Values estimated by a neural network for materials that may not exist (not calculations).

[ML-r2SCAN+rVV10] Cs₂K₂TeS [P3̄m1]: predicted band gap = 2.3 eV
[ML-DFT (r2SCAN)] Ba3Zr2Rh4 [C2/m]: predicted band gap = 0.0 eV
[ML-DFT (r2SCAN)] Sc₃TiC₂Se₂ [P3m1]: predicted band gap = 0.0 eV
[ML-r2SCAN+rVV10] CuLa₂O₂ [I4/mmm]: predicted band gap = 0.0 eV